# A fitted model's guesses for known or invented materials (not calculations)

With ML-HSE06, we obtain for C6H14Cl2N2O2Zn (P-1) a predicted band gap of 6.29 eV.
With ML-HSE06, we obtain for MgSr2N2 (I4/mmm, no. 139) a predicted band gap of 1.11 eV.
With ML-HSE06, we obtain for BiZnNp2Na2RbF18 (P-31c, no. 163) a predicted band gap of 3.21 eV.
With ML-HSE06, we obtain for Sr3Ga2O6 (P21) a predicted band gap of 4.61 eV.
With ML-HSE06, we obtain for K2SnGe4Te3Pt4 (P21/c, no. 14) a predicted band gap of 0.42 eV.
With ML-HSE06, we obtain for ScAu4Ag7 (C2/m, no. 12) a predicted band gap of 0.00 eV.
With ML-HSE06, we obtain for MoMn2URbS2O14 (P1, no. 1) a predicted band gap of 2.57 eV.
Calculations on Lu8Si7GeO28 (Imm2) with ML-HSE06 yield a predicted band gap of 6.13 eV.